Provenance: each value below was estimated by a machine-learned model emulating the named method, and none was calculated or measured. Some random noise has been added.

The ML-estimated HSE06 E_bind for neutral pair from neutral constituents (> 0 is attractive) for Ga on Zn's site next to interstitial Au in ZnTe (F-43m) is 1.1 eV.
Based on ML-estimated HSE06, the pairing energy (neutral defects, positive = bound) for the O–Bi complex (O_As–Bi_As) in cubic BAs (F-43m, cubic) is estimated at about 0.56 eV.
ML-estimated HSE06 puts the binding energy (positive if they attract) (between neutral defects) for interstitial W paired with Na substituting for Si (W_i–Na_Si) in zircon-type ZrSiO4 at 9.58 eV.
The short answer is that the ML-estimated HSE06 pair binding energy for neutral defects (energy released on pairing) for Ca replacing Ga complexed with a C interstitial defect in zinc blende gallium antimonide (F$\bar{4}$3m) is about 1.6 eV.
Method: ML-estimated HSE06; property: pair dissociation energy (energy needed to split the neutral pair into isolated neutral defects); structure: the V_Te defect in the first coordination shell of Zr on the Te sublattice in ML molybdenum ditelluride; value: 0.48 eV.
The ML-estimated HSE06 prediction for the binding energy for neutral defects (positive = bound) of the (Bi_Si–Te_N) defect complex in β-Si3N4 is 3.18 eV.
System: ML tungsten diselenide with the Si-on-Se substitution sitting right next to the Te_Se substitutional defect (remark: all defects neutral); functional: ML-estimated HSE06; defect-pair binding energy: about 0.4 eV.
Going by ML-estimated HSE06, the pair binding energy (isolated defects minus complex) for neutral defects for a Zr_Ce-Fe_i pair in ceria (CeO2) should be 1.7 eV.
For a system consisting of a vacant scandium site neighboring scandium-site cobalt in cubic Sc2O3 (Ia-3, #206), the ML-estimated HSE06 Eb (neutral defects, isolated defects minus complex) is about 0.5 eV.
For the binding energy (positive if they attract) (between neutral defects) of the S–Pt complex (S_N–Ptᵢ) in wurtzite GaN (P6₃mc), ML-estimated HSE06 yields 1.02 eV.
Next is substitutional sulfur on the selenium site next to an interstitial nickel atom in 2H-tungsten diselenide, where ML-estimated HSE06 puts the pairing energy (neutral defects, positive means attraction) at about 0.2 eV.
For the binding energy of the complex (energy released on pairing) for neutral pair from neutral constituents for the Taᵢ-V_Mo complex in molybdenite (molybdenum(IV) sulfide) (P6₃/mmc), the ML-estimated HSE06 value is 6.83 eV.
The table lists the ML-estimated HSE06 E_b (neutral pair from neutral constituents, energy cost of separating the pair) for interstitial Cl next to interstitial F in rutile GeO2 (P42/mnm) as 2.6 eV.
The entry for a vacancy–F defect pair (V_Ga–F_As) in zinc-blende GaAs (#216) records the ML-estimated HSE06 binding energy (positive if they attract) (between neutral defects) as about 2.5 eV.
